Estimates from a network trained on simulations for possibly hypothetical materials (not calculations)

(101)-oriented HoSeH surface in #59 by ML-r2SCAN+D4 (remark: 4f levels left out) → ionisation energy 5.73 eV
TiVSiO6 in #102, at a temperature of 300 K by ML-r2SCAN+U → isotopically pure κph 12.1 W/mK